Estimates, from a fitted model

Table. ML-estimated elastic modulus [gigapascals].
SiPd1.76Mn0.24 138
CaCu3Zr4O12 234
O6SbSr2Y 187
Zr0.9Y0.1O1.926 215
HfNbZrTiVC5 429
V3Ir0.8Co0.2 297
Ag3Ge0.3Sn0.7 74
NiO2 136
Si4S2V4O23 96
V2Si0.8554B0.0546C 319